# Predictions of a model fitted to DFT

largely disordered AlTl/amorphous alumina interface, interfacial oxygen 7 nm⁻² by ML-DFT (r2SCAN) (remark: a learned potential made the glass) → unrelaxed work of separation 2.91 J/m²
largely disordered magnesium/amorphous alumina interface by ML-DFT (r2SCAN) (remark: a learned potential made the glass) → unrelaxed work of separation 1.93 J/m²
SrNb on amorphous ZrO2 by ML-DFT (r2SCAN) (remark: a learned potential made the glass) → unrelaxed work of separation 2.93 J/m²
crystalline Mo3AlC4/amorphous hafnium oxide interface, interfacial oxygen 2 nm⁻² by ML-DFT (r2SCAN) (remark: a learned potential made the glass) → unrelaxed work of separation 3.01 J/m²